Machine-learning estimates, not calculations

Calculations on an yttrium-for-beryllium substitution neighboring an yttrium-for-beryllium substitution in wurtzite BeO with surrogate DFT-HSE06 (remark: shallow levels aren't counted) yield an ε(0/2-) − Ev of 8.52 eV.
With ML-estimated DFT-HSE06, we obtain for a sulfur-for-carbon substitution neighboring a silver-for-carbon substitution in 4H-SiC (remark: shallow levels aren't counted) an ε(1+/0) − Ev of 1.51 eV.
Calculations on a tungsten-for-silicon substitution neighboring a carbon-for-germanium substitution in zinc-blende Si0.5Ge0.5 (ordered alloy structure) with estimated DFT-HSE06 (remark: shallow levels aren't counted) yield an ε(0/1-) − Ev of 1.05 eV.
With surrogate DFT-HSE06, we obtain for interstitial copper neighboring a vacant oxygen site in monoclinic HfO2 (P2_1/c, No. 14) (remark: shallow levels aren't counted) an ε(1+/0) − Ev of 4.88 eV.
With surrogate DFT-HSE06, we obtain for a nitrogen-for-oxygen substitution neighboring a lithium-for-lanthanum substitution in A-La2O3 (remark: shallow levels aren't counted) an ε(2-/3-) − Ev of 2.8 eV.
Calculations on a nitrogen-for-oxygen substitution neighboring a cadmium-for-aluminum substitution in alpha-Al2O3 (R-3c, No. 167) with ML-estimated DFT-HSE06 (remark: shallow levels aren't counted) yield an ε(4+/3+) − Ev of 0.23 eV.
With surrogate DFT-HSE06, we obtain for a sodium-for-gallium substitution neighboring a hafnium-for-gallium substitution in β-Ga2O3 (C2/m, No. 12) (remark: shallow levels aren't counted) an ε(2+/1+) − Ev of 0.28 eV.
With ML-predicted DFT-HSE06, we obtain for substitutional zinc neighboring substitutional silver in Ge (remark: shallow levels aren't counted) an ε(1-/2-) − Ev of 0.33 eV.
Calculations on a titanium self-interstitial neighboring interstitial cobalt in rutile TiO2 with ML-estimated DFT-HSE06 (remark: shallow levels aren't counted) yield an ε(3+/2+) − Ev of 3 eV.
With ML-predicted DFT-HSE06, we obtain for a manganese-vacancy complex in Si (remark: shallow levels aren't counted) an ε(1-/2-) − Ev of 1.12 eV.
With ML-DFT-HSE06, we obtain for a rhenium-for-aluminum substitution neighboring a calcium-for-aluminum substitution in AlN (remark: shallow levels aren't counted) an ε(2+/1+) − Ev of 0.93 eV.
With ML-estimated DFT-HSE06, we obtain for a vacant silicon site neighboring a tellurium-for-oxygen substitution in α-quartz SiO2 (P3_221, No. 154) (remark: shallow levels aren't counted) an ε(1-/2-) − Ev of 5.66 eV.
Calculations on a zinc antisite on the gallium site neighboring a barium-for-zinc substitution in ZnGaInO4 (P2/m, No. 10) (ordered alloy structure) with estimated DFT-HSE06 (remark: shallow levels aren't counted) yield an ε(1+/0) − Ev of 0.51 eV.
Calculations on a zinc-for-zirconium substitution neighboring a niobium-for-zirconium substitution in monoclinic ZrO2 with estimated DFT-HSE06 (remark: shallow levels aren't counted) yield an ε(0/1-) − Ev of 1.03 eV.
With ML-DFT-HSE06, we obtain for a strontium-for-tin substitution neighboring a lithium-for-tin substitution in tetragonal rutile SnO2 (remark: shallow levels aren't counted) an ε(0/1-) − Ev of 1.2 eV.
Calculations on interstitial nitrogen neighboring a silicon-for-hafnium substitution in ordered Hf0.5Zr0.5O2 (Pc, No. 7) (ordered alloy structure) with ML-predicted DFT-HSE06 (remark: shallow levels aren't counted) yield an ε(5+/3+) − Ev of 1.04 eV.
With ML-estimated DFT-HSE06, we obtain for interstitial vanadium neighboring a gallium-for-zinc substitution in ZnO (remark: shallow levels aren't counted) an ε(4+/3+) − Ev of 0.8 eV.
Calculations on a titanium-for-boron substitution neighboring a phosphorus-for-nitrogen substitution in h-BN (P6_3/mmc, No. 194) with ML-DFT-HSE06 (remark: shallow levels aren't counted) yield an ε(1+/0) − Ev of 2.87 eV.
With ML-estimated DFT-HSE06, we obtain for a beryllium-for-zinc substitution neighboring an arsenic-for-zinc substitution in cubic ZnS (remark: shallow levels aren't counted) an ε(0/1-) − Ev of 2.19 eV.
With ML-estimated DFT-HSE06, we obtain for Sr on Mo's site next to Ta on Mo's site in 2H-MoS2 (P63/mmc) (remark: shallow levels aren't counted) an ε(0/1-) − Ev of 0.26 eV.
With surrogate DFT-HSE06, we obtain for a fluorine self-interstitial neighboring a beryllium-for-calcium substitution in α-CaF2 (remark: shallow levels aren't counted) an ε(1+/0) − Ev of 1.61 eV.
Calculations on Al on Y's site next to P on O's site in cubic Y2O3 (Ia-3) with surrogate DFT-HSE06 (remark: shallow levels aren't counted) yield an ε(0/1-) − Ev of 2.92 eV.
Calculations on C on Ga's site next to Sb on Ga's site in CuAu-I ordered InGaAs2 (P-4m2) (an ordered alloy) with ML-estimated DFT-HSE06 (remark: shallow levels aren't counted) yield an ε(3+/2+) − Ev of 0.36 eV.
Calculations on interstitial Ga next to interstitial Ga in wurtzite GaN (P63mc) with surrogate DFT-HSE06 (remark: shallow levels aren't counted) yield an ε(1+/0) − Ev of 2.83 eV.